Machine-learning estimates, not calculations

With ML-predicted HSE06, we obtain for Co on Si's site next to interstitial O in 4H-SiC a binding energy (positive if they attract) (Co_Si(+1) + O_i(0) → Co_Si–O_i(+1)) of 1.1 eV.

With ML-HSE06, we obtain for the Ga_O-Ti_Hf complex in Hf0.5Zr0.5O2 in hafnia's polar orthorhombic form, with Hf and Zr in alternate (001) planes a binding energy (positive if they attract) (Fermi level at the host's own trapped hole's level) of 0.93 eV.

With ML-estimated HSE06, we obtain for a nearest-neighbor pair of Te on the O site and a Be atom occupying a Zn site in InGaZnO4 (space group P2/m) (an ordered alloy) a Fermi-level-dependent binding energy at the conduction band's bottom of 0.66 eV.

Calculations on Bi on interstitial sites with charge +1 in Al2O3 (θ-phase) with surrogate r2SCAN yield a kinetic barrier to long-range diffusion of 0.87 eV.

With surrogate HSE06, we obtain for Ag on Zn's site next to P on O's site in wurtzite ZnO (space group P63mc) (remark: shallow levels aren't counted) a 0/-1 level relative to the VBM of 1.81 eV.

Calculations on the Mn_Al-Sc_Al complex in wurtzite AlN with ML-estimated HSE06 yield a pair binding energy at total charge +2 of 0.04 eV.

Calculations on F at a site normally held by N and a single N vacancy on neighbouring sites in hexagonal GaN with surrogate HSE06 yield a binding energy for E_F pinned at the conduction band's bottom of 0.88 eV.

Calculations on the La_Si-Y_Si complex in beta-Si3N4 with ML-predicted HSE06 yield a binding energy of the complex formed via La_Si(0) + Y_Si(-1) → La_Si–Y_Si(-1) of 0.51 eV.

Calculations on the +2 state of Cu in interstitial configuration in SiO2 (space group P3221) (α-quartz) with ML-estimated r2SCAN yield an energy barrier for diffusion (excluding formation) of 0.12 eV.

Calculations on Zn substituting N and migrating via a N vacancy in WC-type TaN with ML-predicted r2SCAN yield a kinetic barrier to long-range diffusion of 4.74 eV.

With ML-r2SCAN, we obtain for Ni_i, q = +2 in InGaAs2 (ordered zinc-blende) a rate-limiting migration barrier of 0.56 eV.

Calculations on interstitial cobalt diffusion in SnO (space group P4/nmm) (tetragonal, charge 0) with estimated HSE06 yield a migration barrier of 0.59 eV.

With surrogate HSE06, we obtain for the 1NN complex of substitutional Pd on the Si site with an interstitial N atom in diamond cubic Si (space group Fd-3m) a neutral-state association energy of 1.4 eV.

With surrogate HSE06, we obtain for carbon migration by the vacancy mechanism in GaAs (space group F-43m) (zinc-blende, on As's site, paired with a vacancy of As, charge +2) a rate-limiting migration barrier of 2.35 eV.

Calculations on Na on Mg's site next to Te on O's site in MgO (space group Fm-3m) with ML-estimated HSE06 yield a binding energy (positive if they attract) (between neutral defects) of 2.12 eV.

Calculations on a complex of Cu on the Hf site and Te on the O site in monoclinic HfO2 with ML-HSE06 yield a binding energy (attraction positive) for Cu_Hf(+1) + Te_O(+6) → Cu_Hf–Te_O(+7) of 3.62 eV.

With estimated HSE06, we obtain for a Na atom at an interstitial site beside Ga substituting for C in diamond an energy lowering upon pairing, Ga_C(0) + Na_i(+1) → Ga_C–Na_i(+1) of 0.79 eV.

Calculations on Si on Ga's site next to interstitial F in cubic GaP with ML-predicted HSE06 yield a binding energy (positive if they attract) (Si_Ga(+1) + F_i(+1) → Si_Ga–F_i(+2)) of -0.19 eV.

Calculations on the La_Mo-Ta_Mo pair in 2H-MoS2 (space group P63/mmc) with ML-estimated HSE06 yield a binding energy (attraction positive) for La_Mo(+1) + Ta_Mo(-1) + h⁺ → La_Mo–Ta_Mo(+1) of 0.58 eV.

Calculations on vanadium hopping between interstitial positions in AlLaO3 (space group R-3c) (rhombohedral, q=+5) with ML-estimated r2SCAN yield a migration barrier of 2.72 eV.

With ML-r2SCAN, we obtain for the 0 state of the Fe interstitial in GeO2 (space group P3121) (α-quartz) a migration enthalpy of 0.39 eV.

Calculations on a nearest-neighbor pair of a Be_i interstitial and a Sn atom occupying a Ge site in germanium with ML-estimated HSE06 yield a binding energy (positive if they attract) (Sn_Ge(0) + Be_i(+2) → Sn_Ge–Be_i(+2)) of 0.04 eV.

With surrogate HSE06, we obtain for the Fe_i defect and a single C atom replacing O on neighbouring sites in rutile SnO2 (remark: shallow levels aren't counted) a +1/0 level, VBM-referenced of 2.35 eV.

With surrogate HSE06, we obtain for the 1NN complex of an interstitial Cu atom with the Li_Ti substitutional defect in rutile TiO2 an association energy for Li_Ti(-1) + Cu_i(+2) → Li_Ti–Cu_i(+1) of 0.72 eV.